# Properties predicted by machine learning for materials that may not exist (not simulated directly)

formula & method & remark & result \\
\hline
amorphous Sr60As26Al14 oxide & ML-DFT (r2SCAN) & a learned potential made the glass & predicted gap with tail states 3.56 eV \\
a-GaAsSbSe (atomic ratio Ga:As:Sb:Se = 8:4:13:75) & ML-r2SCAN+D3 & a learned potential made the glass & predicted gap without tail states 1.19 eV \\
a-GeAsS (atomic ratio Ge:As:S = 40:14:46) & ML-hybrid DFT (HSE06) & a learned potential made the glass & predicted gap without tail states 2.07 eV \\
a-SbTeSe (atomic ratio Sb:Te:Se = 24:11:65) & ML-hybrid DFT (HSE06) & a learned potential made the glass & predicted gap without tail states 1.39 eV \\
a-GaGeS (atomic ratio Ga:Ge:S = 27:15:58) & ML-hybrid DFT (HSE06) & a learned potential made the glass & predicted gap without tail states 2.86 eV \\
a-Ti–Mg–Si–O (25 at.% Ti, 7.1 at.% Mg, 3.6 at.% Si and 64.3 at.% O) & ML-DFT (r2SCAN) & a learned potential made the glass & predicted gap with tail states 2.90 eV \\
a-Si–Al–O–N (26.6 at.% Si, 10.9 at.% Al, 48.8 at.% O and 13.8 at.% N) & ML-DFT (r2SCAN) & a learned potential made the glass & predicted gap with tail states 3.91 eV \\
a-Ta–Si–Y–Al–O (17 at.% Ta, 5.8 at.% Si, 5.8 at.% Y, 3.5 at.% Al and 67.9 at.% O) & ML-DFT (r2SCAN) & a learned potential made the glass & predicted gap with tail states 3.86 eV \\
a-SiTeSe (atomic ratio Si:Te:Se = 19:19:62) & ML-r2SCAN+D3 & a learned potential made the glass & predicted gap without tail states 1.56 eV \\
a-GeSbTeS (atomic ratio Ge:Sb:Te:S = 12:19:40:29) & ML-r2SCAN+D3 & a learned potential made the glass & predicted gap without tail states 1.27 eV \\
a-SbSe (atomic ratio Sb:Se = 7:93) & ML-r2SCAN+D3 & a learned potential made the glass & predicted gap without tail states 1.45 eV \\
amorphous As69Al31 oxide & ML-DFT (r2SCAN) & a learned potential made the glass & predicted gap with tail states 3.50 eV \\
a-GeTe (atomic ratio Ge:Te = 41:59) & ML-r2SCAN+D3 & a learned potential made the glass & predicted gap without tail states 0.90 eV \\
a-AsSbSe (atomic ratio As:Sb:Se = 23:20:57) & ML-r2SCAN+D3 & a learned potential made the glass & predicted gap without tail states 1.53 eV \\
a-GeSiAsSe (atomic ratio Ge:Si:As:Se = 30:19:21:30) & ML-hybrid DFT (HSE06) & a learned potential made the glass & predicted gap without tail states 1.76 eV \\
a-Si–Sc–O–N (29.9 at.% Si, 4.9 at.% Sc, 61.3 at.% O and 3.9 at.% N) & ML-hybrid DFT (HSE06) & a learned potential made the glass & predicted gap with tail states 5.11 eV \\